Neural-network predictions for real and hypothetical materials (not simulated directly)

crystal	symmetry	system	theory	γ_surf [J/m2]
(10-14) rhombohedral As2Bi2Se3 surface	R-3m, rhombohedral	-	ML-r2SCAN+rVV10	0.42
(001) orthorhombic As2GaK2Li surface	Cmce, orthorhombic	-	ML-r2SCAN+D4	0.40
(331) Ho2MgSe4 spinel surface	-	-	ML-r2SCAN+rVV10	0.82
MnGeO3	C2/m	(001) surface	ML-r2SCAN meta-GGA	0.82
(001) tetragonal Ni12P5 surface	I4/m, tetragonal	-	ML-r2SCAN meta-GGA	1.65
CuCd2GaTe4	Pmn21	(230) surface	ML-r2SCAN+rVV10	0.38
(211) cubic Al8La7O24Sr surface	Pm-3m, cubic	-	ML-r2SCAN meta-GGA	1.68
(101) tetragonal Au8O48Pt16TiZn7 surface	I4/mmm, tetragonal	-	ML-r2SCAN meta-GGA	1.23
PmScSiO5	P-1	(010) surface	ML-r2SCAN meta-GGA	1.08
La4Si5	C2/m	(001) surface	ML-r2SCAN meta-GGA	0.84
(110) monoclinic ordered BeS0.6Se0.4 surface	Cm, monoclinic	-	ML-r2SCAN meta-GGA	0.59
(11-20) hexagonal IMgY4 surface	P-6m2, hexagonal	-	ML-r2SCAN+D4	0.85
(01-12) rhombohedral MgO3V surface	R-3, rhombohedral	-	ML-r2SCAN meta-GGA	1.13
(103) tetragonal Ba7Cu16O16Sr surface	I-42m, tetragonal	-	ML-r2SCAN meta-GGA	0.74
(041) monoclinic Mo2O8Ta surface	Cm, monoclinic	-	ML-r2SCAN+U+rVV10	0.68
(10-1) monoclinic AsF6NO2 surface	C2/m, monoclinic	-	ML-r2SCAN+rVV10	0.17